# Approximate values from a learned model

Th3HfO8 (P21/c)
functional: ML-r2SCAN
r2SCAN-calculated ε_inf: 4.54

MgPtF₆ (#148)
functional: ML-HSE06
high-frequency dielectric constant ε∞: 2.46

Hg₂GeBi₄Te₄Se₁₂ (#2)
functional: ML-r2SCAN and r2SCAN+rVV10
high-frequency dielectric constant ε∞: 14.4

Nb₂O₅ (#4)
functional: ML-r2SCAN
high-frequency dielectric constant ε∞: 5.38

BaCu2V2O8 (I-42d)
functional: ML-HSE06
high-frequency dielectric constant ε∞: 4.08

RhTaO₄ (#13)
functional: ML-HSE06
high-frequency dielectric constant ε∞: 6.18

Sb₂TeS₂ (#160)
functional: ML-r2SCAN and r2SCAN+rVV10
high-frequency dielectric constant ε∞: 21.1

Na6BaSn2O6 (R-3c)
functional: ML-r2SCAN
high-frequency dielectric constant ε∞: 3.76

MgAsSe₃ (#12)
functional: ML-HSE06
high-frequency dielectric constant ε∞: 6.42

Ca₂BiGa₃HfSi₂O₁₄ (#5)
functional: ML-HSE06
high-frequency dielectric constant ε∞: 3.38

Y₂NF₃ (#13)
functional: ML-r2SCAN
high-frequency dielectric constant ε∞: 3.51

Mg₂OsH₆ (#225)
functional: ML-HSE06
high-frequency dielectric constant ε∞: 4.53